Approximate values from a learned model for real and hypothetical materials:

With an ML model of the study of a defect (r2SCAN, against HSE06's band edges), we obtain for a nitrogen interstitial in InP (indium phosphide) in F-43m (remark: further charges may be stable) a defect formation energy at mid-gap under the most favorable growth conditions of 3.68 eV. Calculations on Cu on Mg's site in Ba2MgBiSb in Cmc21 with ML-r2SCAN+rVV10 with HSE06 band edges (remark: further charges may be stable) yield a (+1/0) thermodynamic transition level above the valence band edge of 0.01 eV. With ML-r2SCAN+rVV10, we obtain for Sc(0001)/N-terminated Ti3AlN(111) (remark: this method failed a lab check) a work of interfacial separation per unit area of 3.70 J m⁻². With ML-r²SCAN, we obtain for Ni2VGe in C2/m a predicted band gap of 0.00 eV.